Please note that all values here are machine-learned estimates of the indicated method's results, not actual calculations or measurements. Some random noise has been added.

For a system consisting of a single S interstitial immediately neighbouring a single Zn interstitial in zinc-blende GaAs, the ML-HSE06 neutral-pair binding energy (positive when the pair is more stable than its separate neutral parts) is about 1.4 eV.
The short answer is that the ML-r2SCAN solute segregation energy (energy with the dopant at its preferred interface site less that with it in the semiconductor) for a single In atom replacing Si at the amorphous Mg0.8Al0.2O1.1/Si(001) interface (remark: an idealized interface; a learned potential made the glass) is about -0.3 eV.
ML-r2SCAN puts the relaxed separation energy per unit area for the Au(111)/Mo-ended rhombohedral MoB2-type MoB2(0001) junction incorporating 9.1e14 Cl atoms per square centimetre (remark: not checked against measurements) at 0.0 J/m2.
In this work, the separation energy per unit area (after relaxation, impurity kept on the side that minimizes the energy) for Sr(111) in contact with TaN-ended ε-Fe2N-type Ta2N(-12-11) across an interface containing P at an areal density of 11.8 nm^-2 (remark: this method has passed no lab check, and failed one on pairs that react) at the ML-r2SCAN+rVV10 level is 2.68 J/m².
Our ML-r2SCAN estimate of the interfacial segregation energy (energy at the preferred interface site, taking the semiconductor interior as zero) for a substitutional N atom placed at the Pt3In (relaxed from COD 9009698)-on-Si(110) interface (remark: an idealized interface) is -2.7 eV.
According to ML-HSE06, the pair binding strength (energy by which the neutral pair lies below its separate neutral constituents) for a defect pair in Al2O3 (C2/m) with the Mo interstitial next to Te substituting for O equals -0.46 eV.
The table lists the ML-HSE06 defect-pair binding energy for the first-neighbour pair formed by Bi on the Si sublattice and B at an interstitial site in 4H-SiC (remark: all defects neutral) as 0.5 eV.
With exchange and correlation described by ML-r2SCAN, the interface segregation energy for the YCu2/Si(111) heterointerface hosting the Sb-on-Si substitution (remark: an idealized interface) is -1.3 eV.
For the work of separation for Ru(0001)/B-ended NbB2(0001) (aluminium diboride structure) with H at 3.4 atoms per nm² between film and substrate (remark: this method has passed no lab check, and failed one on pairs that react), the ML-r2SCAN+rVV10 value is about 4.4 J/m2.
